Estimates, from a fitted model

# ML-estimated thermal conductivity [W/(m K)]; ML-estimated volume per atom [Å^3]; ML-estimated formation enthalpy [eV/atom]; ML-estimated rigidity modulus [GPa]; ML-estimated Debye characteristic temperature [K]
Ga₆Si₅Pb₂O₂₁, 2.37, 12.78, -2.49, 43.4, 420
Tl4PbCl6, 0.317, 29.8, -1.10, 8.4, 120
CeSe₂PO, 1.23, 22.5, -1.82, 22.3, 220
ScGeTe₃, 1.54, 29.9, -0.75, 17.2, 190
Ba₂Sc₃Fe₉O₂₀, 3.92, 12.74, -2.40, 55, 470
Dy₃Cr₅Se₁₂, 1.48, 21.3, -1.22, 36.2, 270
Tm2BaO4, 2.33, 15.23, -3.70, 67, 380
LiHfSn, 11.1, 19.14, -0.47, 52, 290
Co₃Sn₂S₀.₅₄Se₁.₄₆, 1.76, 16.40, -0.30, 50, 300
Ba₄SnN₄, 1.38, 23.0, -0.71, 23.0, 220
CuSn₁.₁Cr₀.₉S₄, 1.26, 18.99, -0.64, 33.8, 300
Ca₀.₆Yb₀.₄Mg₂Sb₂, 2.11, 28.3, -0.79, 26.9, 250
BiPbBr₅, 0.318, 33.9, -0.80, 7.5, 110
Be3H2SeS3, 4.67, 16.35, -0.75, 19.3, 340
Y₂FeRe₂O₁₁, 2.15, 12.76, -2.45, 47.2, 380
BaGeAs₂, 2.42, 28.1, -0.68, 20.5, 210
B₂CuCl₈, 1.38, 23.6, -1.02, 5.5, 170
RbCa₀.₉₇Tm₀.₀₃Br₃, 0.82, 35.2, -2.29, 9.4, 160
Cu₃SnSi₇ [P2₁/m, #11], 15.9, 17.23, -0.01, 55, 430
CuCr₀.₆₈Sn₁.₃₂S₄, 1.13, 19.52, -0.60, 31.1, 290
Ag₈SiSe₆, 0.247, 21.9, -0.23, 12.5, 150
Sm3In5Si2O16, 2.33, 12.77, -2.76, 58, 410
NaMoO2F3 [C2/c], 1.67, 14.43, -2.50, 17.0, 290
Dy3Nb0.8P0.2O7 [Fm-3m], 1.02, 13.15, -3.63, 78, 430